Learned estimates of DFT results for real and hypothetical materials:

ML-r2SCAN+rVV10 run on KNaAl2Te2Se2 (No. 15) finished: average electron effective mass = 0.36 m0
ML-r2SCAN+rVV10 run on cubic CdS(111)B/rhombohedral PdCoO2(0001) interface (remark: this method failed a lab check) finished: work of separation per unit area = 2.92 J/m²
ML-r2SCAN+rVV10 run on K2NiGe (Cmcm) finished: bulk elastic modulus = 21.4 GPa
ML-HSE run on scheelite-type lanthanum arsenate(112) slab, from the bulk band edges finished: ionization potential = 8.43 eV
ML-r2SCAN on a learned potential's paths run on LiTiWO4 (No. 91), W diffusing interstitially, ion charge: 2, path: the easiest finished: migration barrier = 0.92 eV
ML-r2SCAN with HSE06 band edges run on α-boron suboxide, Br replacing O (remark: further charges may be stable) finished: (+/0) donor level above the valence band = 2.69 eV
ML-r²SCAN run on Sc2SiO5 (scandium oxyorthosilicate) (No. 15), (10-1) slab finished: ionization potential = 7.56 eV
ML-r²SCAN run on Sr6PtTi5O18 (No. 12) (remark: without LO-TO splitting) finished: top zone-centre optical mode = 854 1/cm
ML-r²SCAN run on Pd/a-HfO2 interface (remark: a learned potential made the glass) finished: work per unit area to separate the interface without relaxation = 1.27 J/m²
ML-r2SCAN+rVV10 with HSE06 band edges run on Pt(001) on La2O3(0001) (A-type sesquioxide structure) finished: Schottky barrier to the conduction band = 3.01 eV
ML-r2SCAN+rVV10 run on rhombohedral MgAl2Se4(0001)/tetragonal CdSnAs2(110) interface (remark: this method failed a lab check) finished: work of separation per unit area = 0.18 J/m²
ML-r²SCAN run on NaLa(TeO3)2 (No. 14) finished: effective hole mass = 2.97 m0
ML-r²SCAN run on Hf6MnO (P-1), (011) surface finished: γ_surf = 2.00 J/m²
ML-r2SCAN with hybrid band edges run on amorphous Ti0.9Hf0.1O2 on Ge (remark: a learned potential made the glass; this method failed a lab check) finished: CBO (Ti0.9Hf0.1O2 minus Ge) = 1.16 eV
ML-HSE run on CaGaF6 (No. 2) finished: electronic dielectric constant = 2.30
ML-r²SCAN run on FeNiSn7Os2 (No. 12) finished: formation energy from the elements = 0.08 eV/atom